Surrogate-model predictions

Within ML-predicted HSE06, a complex of Nb replacing a B atom and a Ni_i interstitial in BN [F-43m] is found to have a defect-pair binding energy for Nb_B(0) + Ni_i(0) → Nb_B–Ni_i(0) of 1.74 eV. Within surrogate HSE06, the Zn_Sc-Sc_i complex in cubic Sc2O3 [Ia-3] (remark: shallow levels aren't counted) is found to have an energy of the +3/+2 transition above the valence band top of 0.09 eV. A single Li interstitial directly beside the Fe interstitial in silicon was studied in ML-estimated HSE06, where its binding energy associated with Fe_i(0) + Li_i(+1) → Fe_i–Li_i(+1) equals 0.17 eV. Br at a site normally held by O paired with the F_i defect at nearest-neighbour distance in crystalline InGaZnO4, with Ga and Zn ordered in rows was studied in surrogate HSE06, where its binding energy (positive if they attract) (between neutral defects) equals 2.91 eV. Within ML-HSE06, substitutional La on the Si sublattice diffusing with a Si vacancy with charge +3 in SiC [P63mc] (4H) is found to have a migration enthalpy of 5.27 eV. Substitutional Ca on the Al sublattice next to an extra, interstitial K atom in w-AlN was studied in surrogate HSE06, where its neutral-state association energy equals 5.36 eV. Substitutional Zn on the In site directly beside one N atom in an interstitial position in c-In2O3 was studied in ML-HSE06, where its pair binding energy (Zn_In(0) + N_i(+2) → Zn_In–N_i(+2)) equals 1.87 eV. Within ML-predicted HSE06, the Si_Zr-W_Zr complex in monoclinic ZrO2 (remark: shallow levels aren't counted) is found to have a transition level for +2/+1 relative to the VBM of 3.24 eV. Within ML-estimated HSE06, Hf on Ga's site next to interstitial N in hexagonal GaN is found to have a neutral complex dissociation energy of 2.07 eV. Within estimated HSE06, Ga on Mg's site next to Lu on Mg's site in rock-salt MgO (remark: shallow levels aren't counted) is found to have a transition level above valence band (+2/0) of 5.11 eV. Within estimated HSE06, the Ba_Ga-Nb_Ga pair in zinc-blende GaP (remark: shallow levels aren't counted) is found to have a +1/0 thermodynamic level below the CBM of 1.29 eV. Within surrogate HSE06, a complex of interstitial Cu and an extra, interstitial H atom in polar orthorhombic HfO2 (remark: shallow levels aren't counted) is found to have a 0/-2 ionization level above the VBM of 5.07 eV. N migration by the vacancy mechanism in LiTaO3 [R3c] (rhombohedral, on O's site, paired with a vacancy of O, charge -1) was studied in ML-r2SCAN, where its diffusion barrier equals 3.32 eV. Within surrogate HSE06, the Sc-on-Ti substitution next to the Zn-on-Sr substitution in tetragonal SrTiO3 (remark: shallow levels aren't counted) is found to have a +1/0 ionization level above the VBM of 0.43 eV. Within estimated HSE06, the I_O-Li_i complex in α-quartz SiO2 is found to have a binding energy (positive if they attract) (Fermi level at the valence band's top) of -1.23 eV. Within estimated HSE06, a S atom occupying an O site next to a Cu interstitial in alpha-Al2O3 [R-3c] is found to have an energy gain upon S_O(+2) + Cu_i(+3) → S_O–Cu_i(+5) of -1.4 eV. S(i) [+2] in bixbyite Y2O3 was studied in surrogate r2SCAN, where its migration barrier equals 1.55 eV. A complex of Sr at a substitutional site and a vanadium interstitial in cubic diamond (C) was studied in surrogate HSE06 hybrid DFT, where its pairing energy for Sr_C^{×} + vanadium_i^{••} ⇌ (Sr_C–vanadium_i)^{••} (positive if bound) equals 3.46 eV. N(i) with charge +3 in orthorhombic YF3 was studied in ML-estimated HSE06, where its migration barrier equals 0.96 eV. Substitutional F on the Se site directly beside an extra Cl atom between lattice sites in zinc-blende ZnSe was studied in ML-HSE06, where its defect-pair binding energy for F_Se(+1) + Cl_i(+1) → F_Se–Cl_i(+2) equals 0.31 eV. Within ML-predicted HSE06, cadmium in place of one gallium atom paired with magnesium in place of one gallium atom in zinc-blende GaAs (remark: shallow levels aren't counted) is found to have a thermodynamic -1/-2 level above the valence band of 0.29 eV. A single F atom replacing O adjacent to Ba at a site normally held by La in hexagonal La2O3 [P-3m1] was studied in ML-estimated HSE06 (remark: shallow levels aren't counted), where its (+1/0) level measured from the valence band maximum equals 0.55 eV. Within ML-predicted HSE06, the first-neighbour pair formed by the O-on-P substitution and F substituting for P in zinc-blende InP [F-43m] is found to have an energy gain upon F_P(0) + O_P(+1) → F_P–O_P(+1) of 0.76 eV. Nb replacing a Cu atom next to a Li atom at an interstitial site in cuprite (Cu2O) was studied in ML-HSE06 (remark: shallow levels aren't counted), where its thermodynamic +1/0 level above the valence band equals 1.71 eV.